Compound & Symmetry & Theory & Average interband dielectric loss factor ε″ over the 800–2500 nm band \\
\hline
Ag$_5$SiZn$_6$ & Cmmm & ML-r²SCAN & 52.5 \\
Dy-Ta-Ga compound DyTaGa & P$\bar{6}$2m & ML-r²SCAN & 30.3 \\
Er$_3$BBi & Pm$\bar{3}$m & ML-r²SCAN+rVV10 & 15.4 \\
Cu$_5$Mg$_5$Sr$_3$Ba$_2$Si$_{10}$ & P4/nmm & ML-r²SCAN & 17.6 \\
Ba3Au4Cd4 & C2/m & ML-r²SCAN & 36.4 \\
samarium iridium silicide (SmIrSi) & P$\bar{6}$2m & ML-r²SCAN & 23.2 \\
BaPtSb & C2/m & ML-r²SCAN+rVV10 & 13.5 \\
Zn2FeCo & Fm-3m & ML-r²SCAN & 29.3 \\